Estimates for ideal, clean interfaces

Formula, Method, Remark, Work of separation [J/m²]
film of Mo3Al2C(110) on Ta(110), ML-r²SCAN+rVV10, -, 4.42
Ni(111)–Sr-terminated SrVO3(001) interface, ML-r²SCAN+rVV10, "this method has passed no lab check, and failed one on pairs that react", 1.31
Pmmn Ag3Sn(001) on P63/mmc MoSe2(0001), ML-r²SCAN+rVV10, this method failed a lab check: work of separation, 0.5
film of W2C(111) on Mo2C(010), ML-r²SCAN+rVV10, -, 5.22
film of Y5Si3(0001) on V6C5(0001), ML-r²SCAN+rVV10, -, 3.8
film of α-W(111) on NaYS2(0001), ML-r²SCAN+rVV10, this method failed a lab check: work of separation, 0.75
Fm-3m VN(100) on Fd-3m NdPt2(100), ML-r²SCAN+rVV10, -, 2.05
Pm-3m YPt3(100) on F-43m InSb(100), ML-r²SCAN+rVV10, this method failed a lab check: work of separation, 2.64
Pnma SrRuO3(100) on P4/mmm FePt(001), ML-r²SCAN+rVV10, -, 2.51
Pm-3m LaMg(110) on Fd-3m ZrW2(110), ML-r²SCAN+rVV10, -, 3.23
P-3m1 Ni2In3(0001) on Pa-3 PdAs2(111), ML-r²SCAN+rVV10, -, 2.22
I41/amd WB(001) on P-6m2 MoP(10-11), ML-r²SCAN+rVV10, -, 3.94
film of NaCl(100) on KH(100), ML-r²SCAN+rVV10, -, 0.39
film of orthorhombic SrZrO3(001) on LiAlSi(110), ML-r²SCAN+rVV10, -, 1.72
film of ZrS3(001) on RbDyO2(10-14), ML-r²SCAN+rVV10, -, 0.48
film of Nb(110) on BiTaO4(010), ML-r²SCAN+rVV10, this method failed a lab check: work of separation, 1.79
film of TiC(100) on NdMg2(100), ML-r²SCAN+rVV10, -, 2.17
film of IrO2(101) on MgB2(0001), ML-r²SCAN+rVV10, -, 3.89
film of Ta5Si3(110) on HgIn(01-12), ML-r²SCAN+rVV10, -, 2.53
film of Pd(111) on Ge2Sb2Te5(0001), ML-r²SCAN+rVV10, this method failed a lab check: work of separation, 1.76
film of Li(111) on Dy(0001), ML-r²SCAN+rVV10, -, 1.39
film of IrGe4(10-11) on Ti3B4(001), ML-r²SCAN+rVV10, -, 2.96
film of YH2(111) on Ca3GeO(011), ML-r²SCAN+rVV10, this method failed a lab check: work of separation, 1.54
film of BaMoO3(100) on VB2(10-11), ML-r²SCAN+rVV10, -, 2.1